Values estimated by a neural network for known or invented materials.

With ML-r2SCAN, we obtain for ScTi11In in C2/m an interband contribution to ε_2 at 0.75 eV of 56.

With ML-r2SCAN+rVV10, we obtain for Zr3Mn2Ni4S9 in P21/m an interband contribution to ε_2 at 0.75 eV of 10.0.

With ML-r2SCAN, we obtain for Mg3Cu2AuIn3 in Cm an interband contribution to ε_2 at 0.75 eV of 60.

With ML-r2SCAN, we obtain for ZrHf4C3N2 in R-3m an interband contribution to ε_2 at 0.75 eV of 13.6.

With ML-r2SCAN, we obtain for Nb12PaSn3 in Pmmm an interband contribution to ε_2 at 0.75 eV of 67.

Calculations on ZnIr4Ga5 in P4/mmm with ML-r2SCAN yield an interband contribution to ε_2 at 0.75 eV of 41.4.

With ML-r2SCAN, we obtain for CaLaPd2Sn2 in P63/mmc an interband contribution to ε_2 at 0.75 eV of 23.6.

With ML-r2SCAN, we obtain for V6Co5Si in Immm an interband contribution to ε_2 at 0.75 eV of 48.6.

Calculations on ZrPtLa4 in Cmmm with ML-r2SCAN yield an interband contribution to ε_2 at 0.75 eV of 55.

Calculations on Sc15Ge5Te12AuSe7 in P21/c with ML-r2SCAN+rVV10 yield an interband contribution to ε_2 at 0.75 eV of 6.9.

Calculations on Si4LaGa in P4/mmm with ML-r2SCAN yield an interband contribution to ε_2 at 0.75 eV of 46.4.

With ML-r2SCAN, we obtain for LaYInPd in F-43m an interband contribution to ε_2 at 0.75 eV of 32.9.

With ML-r2SCAN, we obtain for ScNiSi2 in Cmcm an interband contribution to ε_2 at 0.75 eV of 27.0.

With ML-r2SCAN+rVV10, we obtain for La5GaSn2Te5 in I4/m an interband contribution to ε_2 at 0.75 eV of 14.3.

Calculations on Li4Ce3Ge4 in Immm with ML-r2SCAN yield an interband contribution to ε_2 at 0.75 eV of 20.8.

With ML-r2SCAN, we obtain for Nb2Rh3 in I4/mmm an interband contribution to ε_2 at 0.75 eV of 63.

Calculations on ZrYAsSe in R3m with ML-r2SCAN+rVV10 yield an interband contribution to ε_2 at 0.75 eV of 40.8.

Calculations on Sr5Y5Co4 in P-62m with ML-r2SCAN yield an interband contribution to ε_2 at 0.75 eV of 34.2.

With ML-r2SCAN, we obtain for CaSnLu2 in Pnma an interband contribution to ε_2 at 0.75 eV of 27.2.

Calculations on Sc3IrAl3Ge2 in P-62m with ML-r2SCAN yield an interband contribution to ε_2 at 0.75 eV of 9.4.

With ML-r2SCAN, we obtain for La3In4Si6Ag2Rh15 in R3m an interband contribution to ε_2 at 0.75 eV of 43.7.

Calculations on Ba3Ru2Fe4 in C2/m with ML-r2SCAN yield an interband contribution to ε_2 at 0.75 eV of 28.9.

Calculations on LaYAu2Si2 in P-3m1 with ML-r2SCAN yield an interband contribution to ε_2 at 0.75 eV of 27.5.

With ML-r2SCAN, we obtain for Rh3Ir4 in I4/mmm an interband contribution to ε_2 at 0.75 eV of 81.

Calculations on HfPt7Si2 in I4/mmm with ML-r2SCAN yield an interband contribution to ε_2 at 0.75 eV of 20.2.

With ML-r2SCAN, we obtain for Mn20Cu3Sb12Ru in P3m1 an interband contribution to ε_2 at 0.75 eV of 31.7.

With ML-r2SCAN, we obtain for YScPTe in R3m an interband contribution to ε_2 at 0.75 eV of 1.99.

With ML-r2SCAN, we obtain for GaRhAs2 in Pm an interband contribution to ε_2 at 0.75 eV of 16.8.

Calculations on Nb4Ru5Ge in P4/mmm with ML-r2SCAN yield an interband contribution to ε_2 at 0.75 eV of 45.8.

With ML-r2SCAN, we obtain for BaPdSi2 in Cmcm an interband contribution to ε_2 at 0.75 eV of 27.1.

With ML-r2SCAN+rVV10, we obtain for LuHBr in P4/mmm an interband contribution to ε_2 at 0.75 eV of 3.53.

Calculations on AgAu5Al4 in Immm with ML-r2SCAN yield an interband contribution to ε_2 at 0.75 eV of 52.